Learned estimates of DFT results (not simulated directly).

Within ML-r2SCAN with HSE06's shift, non-crystalline silicon yttrium germanium oxide (Si0.73Y0.14Ge0.13O1.93) (remark: a learned potential made the glass; this method failed a lab check) is found to have a predicted optical band gap (Tauc) of 6.19 eV.

Within ML-r2SCAN with HSE06's shift, amorphous Fe64Hf36 oxide (remark: a learned potential made the glass; this method failed a lab check) is found to have a predicted optical band gap (Tauc) of 4.06 eV.

non-crystalline ZrS4 was studied in ML-r2SCAN with HSE06's shift (remark: a learned potential made the glass; this method failed a lab check), where its predicted optical band gap (Tauc) equals 2.14 eV.

amorphous Zn70B24La6 oxide was studied in ML-r2SCAN with HSE06's shift (remark: a learned potential made the glass; this method failed a lab check), where its predicted optical band gap (Tauc) equals 3.32 eV.

non-crystalline indium tin zinc aluminum oxide (In0.77Sn0.14Zn0.06Al0.03O1.54) was studied in ML-r2SCAN with HSE06's shift (remark: a learned potential made the glass; this method failed a lab check), where its predicted optical band gap (Tauc) equals 2.04 eV.

non-crystalline aluminum phosphorus silicon zirconium oxide (Al0.61P0.18Si0.11Zr0.1O1.785) was studied in ML-r2SCAN with HSE06's shift (remark: a learned potential made the glass; this method failed a lab check), where its predicted optical band gap (Tauc) equals 5.81 eV.

non-crystalline GePScON (25.2 at.% Ge, 8.5 at.% P, 1.8 at.% Sc, 45.2 at.% O and 19.4 at.% N) was studied in ML-r2SCAN with HSE06's shift (remark: a learned potential made the glass; this method failed a lab check), where its predicted optical band gap (Tauc) equals 4.04 eV.

Within ML-r2SCAN with HSE06's shift, non-crystalline tantalum silicon tellurium oxide (Ta0.66Si0.18Te0.16O2.33) (remark: a learned potential made the glass; this method failed a lab check) is found to have a predicted optical band gap (Tauc) of 4.50 eV.

Within ML-r2SCAN with HSE06's shift, non-crystalline aluminum silicon oxide (Al0.79Si0.21O1.605) (remark: a learned potential made the glass; this method failed a lab check) is found to have a predicted optical band gap (Tauc) of 5.83 eV.

non-crystalline Sc-Y-O (cation ratio Sc:Y = 61:39) was studied in ML-r2SCAN with HSE06's shift (remark: a learned potential made the glass; this method failed a lab check), where its predicted optical band gap (Tauc) equals 5.39 eV.

amorphous Al64Mg15Si13Y8 oxide was studied in ML-r2SCAN with HSE06's shift (remark: a learned potential made the glass; this method failed a lab check), where its predicted optical band gap (Tauc) equals 5.74 eV.

Within ML-r2SCAN with HSE06's shift, non-crystalline titanium hafnium barium oxide (Ti0.73Hf0.22Ba0.05O1.95) (remark: a learned potential made the glass; this method failed a lab check) is found to have a predicted optical band gap (Tauc) of 4.12 eV.